Neither calculated nor measured, every value below is a machine-learned model's estimate of what the named method would find. Some random noise has been added.

Based on ML-predicted HSE06, the attachment energy (one extra neutral interstitial joining a neutral cluster, positive if bound) for the defect in silicon made by adding interstitial vanadium to a complex of one vacancy and four Te on adjoining lattice sites is estimated at 0.75 eV.
We report the ML-predicted HSE06 neutral-pair binding energy for Ca on the Si sublattice and the Ru_i defect side by side in Si (Fd-3m) as 2.63 eV.
For the Si_B substitutional defect and the As monovacancy in adjacent positions in the BAs lattice, the neutral binding energy (referenced to the two isolated neutral defects, positive if pairing is favoured) expected from ML-predicted HSE06 is about 3.1 eV.
In the case of a pair of adjacent defects in 4H-SiC comprising Ru substituting for Si and a vacant Si site (remark: all defects neutral), the pairwise binding energy from ML-predicted HSE06 is 1.48 eV.
Our ML-predicted r2SCAN estimate of the dopant segregation energy (best interface site relative to the semiconductor interior, negative if the interface is preferred) for Ga at a site normally held by Si at the boundary between SiGe(001) and a film of Na (remark: an idealized interface) is -0.2 eV.
ML-predicted HSE06 binding energy for an empty O lattice site adjacent to Br at a site normally held by O in polar orthorhombic HfO2 (remark: all defects neutral): about 0.3 eV.
The ML-predicted r2SCAN+rVV10 functional places the relaxed film-substrate work of separation for an overlayer of Al(001) on TaSi2(0001) (C40 structure) with F at an areal density of 12.2 nm^-2 at the buried interface (remark: this method has passed no lab check, and failed one on pairs that react) at 1.3 J/m2.
ML-predicted HSE06 | a defect pair in monolayer MoS2 with an extra Li atom on the monolayer next to a single Nb adatom | neutral-pair binding energy | about 1.77 eV
Within the ML-predicted r2SCAN approximation, the best-site segregation energy (interface minus semiconductor interior) for the P_Si substitutional defect at the interface of Si(001) with an overlayer of amorphous Y0.6B0.4O1.5 (remark: an idealized interface; a learned potential made the glass) takes the value about -1.1 eV.
Applied to Si on the O sublattice immediately neighbouring one Sc atom in place of a host Zr atom in ZrO2, ML-predicted HSE06 gives the binding energy (energy released when two neutral defects form a neutral pair) as about 1.1 eV.
Using ML-predicted HSE06, we find that the neutral-interstitial binding energy for interstitial Ti trapped by the dopant-decorated vacancy Ga3V in silicon is 1.5 eV.
Based on ML-predicted HSE06, the pairwise binding energy for a pair of adjacent defects in silicon comprising interstitial Au and the Hf-on-Si substitution (remark: all defects neutral) is estimated at 2.44 eV.
Our ML-predicted HSE06 estimate of the pair dissociation energy (energy needed to split the neutral pair into isolated neutral defects) for the B-on-Si substitution next to Pd at an interstitial site in SiGe, ordered as zinc blende (the real alloy is random) is 0.8 eV.
In the ML-predicted r2SCAN description of Ru at an interstitial site at the buried interface of ScNi2Ga (relaxed from COD 1523490)-covered Si(110) (remark: an idealized interface), the solute segregation energy (energy with the dopant at its preferred interface site less that with it in the semiconductor) is -2.74 eV.
The ML-predicted r2SCAN value of the segregation energy per dopant atom for the YRh2 (relaxed from COD 1537870)/Si(001) heterointerface hosting an extra Hf atom between lattice sites (remark: an idealized interface) is -2.88 eV.
If you need the dopant segregation energy for the Li (bcc)/Si(111) interface with Fe at an interstitial site (remark: an idealized interface), ML-predicted r2SCAN gives about -0.83 eV.
This section concerns Cu(111)/corundum-type Al2O3(11-20) with S at a coverage of 0.42 ML between film and substrate (remark: not checked against measurements), whose work of separation after relaxation in ML-predicted r2SCAN is about 0.2 J/m².
ML-predicted HSE06 pair binding strength (energy by which the neutral pair lies below its separate neutral constituents) for crystalline InGaZnO4, with Ga and Zn ordered in rows with the H_O substitutional defect sitting right next to the Bi-on-In substitution: 1.6 eV.
